formula; symmetry; system; method; remark; result
InGaAs (In fraction 0.4375)/CdSSe (Se fraction 0.625) interface (substrate: InP(001)); -; -; ML-HSE06+SOC; this method failed a lab check; conduction-band edge of CdS0.375Se0.625 above that of In0.4375Ga0.5625As -0.02 eV
cubic CoCu3PtPb3O14; Fd-3m, #227; -; ML-HSE06; -; estimated band gap Eg 0.19 eV
a-La0.8Ge0.2O1.16N0.29 deposited on GaN; -; -; ML-r²SCAN with hybrid band edges; "a learned potential made the glass; this method failed a lab check"; conduction band offset (CBO, La0.8Ge0.2O1.16N0.29 minus GaN) 1.30 eV
orthorhombic HfPd6In5; Cmmm, #65; -; ML-r²SCAN; -; estimated band gap Eg 0.00 eV
monoclinic BiAlSe3; Pm, #6; -; ML-r²SCAN; -; rigidity modulus 10.8 GPa
In0.125Al0.8125Ga0.0625As/GaAsP (P fraction 0.625) interface (substrate: GaP(001)); -; -; ML-HSE06+SOC; this method failed a lab check; conduction-band edge of GaAs0.375P0.625 above that of In0.125Al0.8125Ga0.0625As 0.48 eV
orthorhombic Ti2VAl (010) surface; Cmcm, #63; -; ML-r²SCAN; -; vacuum work function 4.59 eV
Na2HgO2(001)/cubic SrZrO3(100) junction; -; -; ML-r²SCAN+rVV10 with HSE06 band edges; -; valence-band edge of Na2HgO2 above that of SrZrO3 -0.66 eV
a-Zn0.6Ba0.4O deposited on GaN; -; -; ML-r²SCAN with hybrid band edges; "a learned potential made the glass; this method failed a lab check"; conduction band offset (CBO, Zn0.6Ba0.4O1 minus GaN) 0.39 eV
NbTiIr; Pmmn; -; ML-r²SCAN; -; enthalpy of formation -0.63 eV atom⁻¹
Ba4Er2Sc2Nb6O25; P42/mnm; Zr on Er's site, in the growth that favours it most; ML-r²SCAN with HSE06 band edges; further charges may be stable; formation energy (EF = Eg/2) -1.30 eV
NiW3Se2S; P-3m1; -; ML-r²SCAN; -; estimated band gap Eg 0.00 eV
sulvanite-type Cu3TaTe4; -; point defect N_Te, under the most favorable growth conditions for the defect; ML-r²SCAN+rVV10 with HSE06 band edges; further charges may be stable; formation energy (EF = Eg/2) 2.08 eV
R-3m RbTmO2(0001) on I4/m CsAgO(110); -; -; ML-r²SCAN+rVV10 with HSE06 band edges; 4f levels left out; valence-band edge of RbTmO2 above that of CsAgO 0.68 eV
tetragonal ordered K0.5Rb0.5HO; P4/n, #85; -; ML-r²SCAN+rVV10; -; hole eff. mass 10.8 m0
monoclinic Sr3AlWN5 (10-1) surface; P2_1, #4; from the bulk band edges; ML-HSE06; -; valence band maximum below the vacuum level 3.17 eV
Fm-3m YN(100) on P63mc FeN(10-10); -; -; ML-r²SCAN+rVV10 with HSE06 band edges; -; valence-band edge of YN above that of FeN 0.18 eV
sodalite-type Mg4P6N12S; -; -; ML-HSE06; -; ε_inf 3.61
film of Pt(111) on NbC(001); -; -; ML-r²SCAN+rVV10; this method failed a lab check; separation work 3.26 J m⁻²
Fm-3m LiI(110) on R-3m RbDyS2(10-14); -; -; ML-r²SCAN+rVV10 with HSE06 band edges; 4f levels left out; valence-band edge of LiI above that of RbDyS2 -0.25 eV
BaGe2F6; C2/c; -; ML-r²SCAN and r²SCAN+rVV10; -; ε_inf 2.56
trigonal SrCdPd5PtO10; P-31c, #163; -; ML-r²SCAN; -; enthalpy of formation -0.95 eV atom⁻¹
monoclinic Y3Co4Ga2 (40-1) surface; C2/m, #12; -; ML-RPBE; -; energy of carbon adsorption with the revised Perdew–Burke–Ernzerhof (RPBE) functional 1.41 eV
Y2CoFeO6; P21/c; -; ML-r²SCAN+U and HSE06; -; ε_inf 5.23